Predictions of a model fitted to DFT for known or invented materials.

Zn2GaCr3Se8 in R-3m, at 300 K | ML-r2SCAN | frequency ω at which the normalized cumulative κL reaches 50% 42 1/cm